Estimates from a network trained on simulations for materials that may not exist (not calculations):

Formula & Method & Remark & Work of separation [J/m²] \\
\hline
cubic AlSb(100) covered by rhombohedral TlBiTe2(0001), lattice match 2 & ML-r²SCAN+rVV10 & this method failed a lab check & 0.55 \\
hexagonal MoTe2(0001) covered by hexagonal Zr(10-10) & ML-r²SCAN+rVV10 & this method failed a lab check & 1.53 \\
rhombohedral RbYS2(10-11) covered by orthorhombic SiSe2(110) & ML-r²SCAN+rVV10 & this method failed a lab check & 0.16 \\
low-BaSi2O5(100) covered by trigonal Te(10-10) & ML-r²SCAN+rVV10 & this method failed a lab check & 0.24 \\
hexagonal MoS2(0001) covered by cubic BaMoO3(111) & ML-r²SCAN+rVV10 & this method failed a lab check & 1.42 \\
cubic Si(100) covered by hexagonal Cr2AlC(0001) & ML-r²SCAN+rVV10 & this method failed a lab check & 4.06 \\
cubic Cu3TaSe4(110) covered by rhombohedral MoS2(0001) & ML-r²SCAN+rVV10 & this method failed a lab check & 0.40 \\
orthorhombic LaGaO3(100) covered by cubic Ir(110) & ML-r²SCAN+rVV10 & this method failed a lab check & 2.16 \\
L12 TmIn3(110) covered by hexagonal PbI2(0001) & ML-r²SCAN+rVV10 & this method failed a lab check & 0.55 \\
rhombohedral Sb2Te3(0001) covered by tetragonal MoSi2(001), lattice match 2 & ML-r²SCAN+rVV10 & this method failed a lab check & 0.70 \\
Fm-3m Al(110) on I-42d CuBSe2(101) & ML-r²SCAN+rVV10 & this method failed a lab check & 1.34 \\
C2/c GdNbO4(010) on Fm-3m K2Pt(111) & ML-r²SCAN+rVV10 & this method failed a lab check & 0.44 \\